Task: estimate the ML-r²SCAN result for HfTiZn5Ag5Au5 (P1).
Answer: plasma frequency 3.58 eV

Task: estimate the ML-r²SCAN result for Pt₂Ru₁₈Fe₄Sc₃Zr₁₃ (P4/mmm).
Answer: G 93 GPa

Task: estimate the ML-r²SCAN result for ordered ZnTe₀.₇₅Se₀.₂₅ (P-43m) (remark: without LO-TO splitting).
Answer: highest Γ-point phonon frequency 197 cm-1

Task: estimate the ML-r²SCAN result for Al₇Ba₅Sb₃O₂₃ (P2/m).
Answer: E_form -2.88 eV/atom